The numbers that follow are not calculations or measurements: all are machine-learned estimates of what the specified method would give. Some random noise has been added.

For one F atom in an interstitial position sitting between the amorphous Y0.8Sr0.2O1.4 film and the Si(001) surface (remark: an idealized interface; a learned potential made the glass), the segregation energy expected from ML-estimated r2SCAN is -1.9 eV.
The dopant segregation energy obtained with ML-estimated r2SCAN for the Ag interstitial in the interfacial region of Er5Si3/SiGe(001) (remark: an idealized interface) is about -3.2 eV.
The table lists the ML-estimated r2SCAN interfacial segregation energy for Zr at an interstitial site at the interface that Si(110) forms with ZrW2 (relaxed from COD 1540828) (remark: an idealized interface) as -2.9 eV.
The ML-estimated r2SCAN functional places the energy of segregation (dopant at the optimal interface site minus dopant in the semiconductor) for one Ru atom in an interstitial position at the Si(001) face beneath a layer of Pt3In (relaxed from COD 9009698) (remark: an idealized interface) at -1.75 eV.
Density functional theory with ML-estimated r2SCAN puts the segregation energy (energy change on moving the dopant from inside the semiconductor to its most stable interface site) for interstitial Sc sitting between the BaGe film and the Si(111) surface (remark: an idealized interface) at -0.8 eV.
What does ML-estimated r2SCAN give for the best-site segregation energy (interface minus semiconductor interior) of the Ta (bcc)/Ge(111) heterointerface hosting one Au atom in an interstitial position (remark: an idealized interface)? -1.9 eV.
ML-estimated r2SCAN | the O interstitial at the interface of YGa6 (relaxed from COD 1523759) on Si(111) (remark: an idealized interface) | segregation energy (minimum dopant energy over interface sites minus its energy within the semiconductor) | -0.8 eV
The ML-estimated r2SCAN prediction for the segregation energy (dopant energy at the best interface site minus that inside the semiconductor) of substitutional Sn placed at the Ti5Ge3-on-SiGe(110) interface (remark: an idealized interface) is -0.18 eV.
As for O at an interstitial site at the boundary between SiGe3(001) and a film of amorphous Al0.7Ca0.3O1.35 (remark: an idealized interface; a learned potential made the glass), the interface segregation energy with ML-estimated r2SCAN comes out at 0.1 eV.
When a substitutional C atom at the Si(110) face beneath a layer of ScGe (CrB type) (remark: an idealized interface) is treated with ML-estimated r2SCAN, the segregation energy (best interface site versus semiconductor bulk, negative values favour pile-up) is -0.79 eV.
Our ML-estimated r2SCAN estimate of the best-site segregation energy for interstitial Co at the junction of amorphous Al2Hf2O7 and Si(001) (remark: an idealized interface; a learned potential made the glass) is -0.4 eV.
Using ML-estimated r2SCAN, we find that the energy of segregation (dopant at the optimal interface site minus dopant in the semiconductor) for Mg occupying one Si site at the junction of Yb (fcc) and SiGe(001) (remark: an idealized interface) is -3.26 eV.
Modelling the Ti interstitial at an interface site in the Sr/Si(001) stack (remark: an idealized interface) with ML-estimated r2SCAN, one finds that the dopant segregation energy (best interface site relative to the semiconductor interior, negative if the interface is preferred) is -1.0 eV.
The ML-estimated r2SCAN number for the segregation energy of one Ti atom in an interstitial position at the interface of Ca5Si3 (relaxed from COD 1525743) on Ge(111) (remark: an idealized interface) is -1.72 eV.
This section concerns the W interstitial in the interfacial region of Yb (fcc)/Ge(110) (remark: an idealized interface), whose interface segregation energy in ML-estimated r2SCAN is -2.2 eV.
The table lists the ML-estimated r2SCAN best-site segregation energy (interface minus semiconductor interior) for substitutional Be at the interface of HfC on SiGe(001) (remark: an idealized interface) as -1.35 eV.
In this work, the interfacial segregation energy (energy at the preferred interface site, taking the semiconductor interior as zero) for a single Ta interstitial at the interface that Si(111) forms with Ag3Sb (remark: an idealized interface) at the ML-estimated r2SCAN level is -1.88 eV.
Property: segregation energy (final minus initial energy as the dopant leaves the semiconductor interior for the best interface site); system: the amorphous Zn0.7Zr0.3O1.3/Si(001) heterointerface hosting a single vanadium interstitial (remark: an idealized interface; a learned potential made the glass); ML-estimated r2SCAN value: 0.15 eV.
